Machine-learning estimates, not calculations

| crystal | method | remark | work of separation [J/m²] |
|---|---|---|---|
| Pm-3m Ti3AlN(111) on Fm-3m Na2Te(110) | ML-estimated r²SCAN+rVV10 | this method failed a lab check: work of separation | 1.02 |
| Fm$\bar{3}$m yttrium dodecaboride (111)/P6$_{3}$/mmc Ti$_{2}$GaC(0001) interface | ML-estimated r²SCAN+rVV10 | - | 8.44 |
| Pm-3m CoAl(111) on P63/mmc TaS2(0001) | ML-estimated r²SCAN+rVV10 | - | 2.39 |
| rhodium(001) on top of molybdenum disilicide-type molybdenum disilicide (110) | ML-estimated r²SCAN+rVV10 | this method has passed no lab check, and failed one on pairs that react | 5.12 |
| I4/mmm Y$_{2}$BiO$_{2}$(103)/P$\bar{4}$m2 Si$_{3}$Ge(210) [diamond structure (310)] interface | ML-estimated r²SCAN+rVV10 | this method failed a lab check: work of separation | 1.36 |
| I4/mcm Hf2Si(211) on I4/mcm Fe2B(101) | ML-estimated r²SCAN+rVV10 | - | 4.05 |
| Pm$\bar{3}$m Ni$_{3}$Ge(111)/Pm$\bar{3}$m HfIr$_{3}$(111) interface | ML-estimated r²SCAN+rVV10 | - | 4.36 |
| iridium(111) on top of M′-fergusonite-type yttrium tantalate ($\bar{1}$11) | ML-estimated r²SCAN+rVV10 | this method failed a lab check: a work of adhesion's change between two substrates | 1.28 |
| Pm-3m ErMg(100) on R-3m PtCoO2(01-12) | ML-estimated r²SCAN+rVV10 | - | 4.07 |
| AgMg(110) on top of baryte-type barium sulfate (100) | ML-estimated r²SCAN+rVV10 | this method failed a lab check: a work of adhesion's change between two substrates | 0.63 |
| P$\bar{3}$m1 hafnium ditelluride (0001)/Fddd silver selenate (011) interface | ML-estimated r²SCAN+rVV10 | this method failed a lab check: work of separation | 0.42 |
| Pm$\bar{3}$m praseodymium hexaboride (111)/P6$_{3}$/mmc beryllium(0001) interface | ML-estimated r²SCAN+rVV10 | - | 2.18 |
| P6$_{3}$/mmc technetium(10$\bar{1}$0)/Cmc2$_{1}$ Bi$_{2}$GeO$_{5}$(100) interface | ML-estimated r²SCAN+rVV10 | this method failed a lab check: work of separation | 2.47 |
| P6$_{3}$/mmc titanium(0001)/Pbam calcium orthostannate (010) interface | ML-estimated r²SCAN+rVV10 | this method failed a lab check: work of separation | 4.7 |
| P63/mmc Zn(0001) on Fm-3m NiSi2(111) | ML-estimated r²SCAN+rVV10 | - | 1.63 |
| I4/mmm titanium trialuminide (101)/Pnma nickel germanide (001) interface | ML-estimated r²SCAN+rVV10 | - | 3.14 |
| I4$_{1}$md niobium phosphide (101)/P6$_{3}$/mmc dysprosium(0001) interface | ML-estimated r²SCAN+rVV10 | - | 3.89 |
| P6/mmm VB2(10-11) on Fm-3m Ni(110) | ML-estimated r²SCAN+rVV10 | - | 4.02 |
| Pm$\bar{3}$m cobalt aluminide (100)/P4$_{2}$/mnm tin dioxide (101) interface | ML-estimated r²SCAN+rVV10 | this method failed a lab check: work of separation | 3.45 |
| Pm$\bar{3}$m FeNi$_{3}$(111)/Pm$\bar{3}$m LuPd(100) interface | ML-estimated r²SCAN+rVV10 | - | 3.92 |
| P4/mmm TiAl(101) on Fm-3m Co2MnSi(110) | ML-estimated r²SCAN+rVV10 | - | 4.14 |
| Pmmn TaNi$_{3}$(010)/I4/mcm dicobalt boride (110) interface | ML-estimated r²SCAN+rVV10 | - | 4.97 |
| Fm-3m Co(100) on P63mc CdSe(10-10) | ML-estimated r²SCAN+rVV10 | this method failed a lab check: work of separation | 1.5 |
| Fm$\bar{3}$m lanthanum(110)/P6/mmm titanium diboride (10$\bar{1}$2) interface | ML-estimated r²SCAN+rVV10 | - | 3.3 |
| F$\bar{4}$3m VFeSb(110)/F$\bar{4}$3m aluminum phosphide (110) interface | ML-estimated r²SCAN+rVV10 | - | 2.53 |
| P4/mbm yttrium tetraboride (100)/Fm$\bar{3}$m mercuric fluoride (111) interface | ML-estimated r²SCAN+rVV10 | this method failed a lab check: work of separation | 4.23 |
| Pm$\bar{3}$m LiTl(110)/R$\bar{3}$m PdCoO$_{2}$(01$\bar{1}$2) interface | ML-estimated r²SCAN+rVV10 | - | 1.98 |
| C222$_{1}$ Y$_{3}$TaO$_{7}$(110)/P6$_{3}$/mmc BaAgP(0001) interface | ML-estimated r²SCAN+rVV10 | - | 0.59 |
| osmium(0001) on top of CrB-type niobium monoboride (010) | ML-estimated r²SCAN+rVV10 | this method has passed no lab check, and failed one on pairs that react | 5.34 |
| Pm$\bar{3}$m LuPd(110)/C2/c Cu$_{6}$Sn$_{5}$(110) interface | ML-estimated r²SCAN+rVV10 | - | 2.49 |
| I$\bar{4}$2m silver zinc tin sulfide (103)/I$\bar{4}$2d copper indium diselenide (101) interface | ML-estimated r²SCAN+rVV10 | - | 0.68 |
| Fd$\bar{3}$m YPt$_{2}$(110)/Pnma Cr$_{3}$C(011) interface | ML-estimated r²SCAN+rVV10 | - | 4.11 |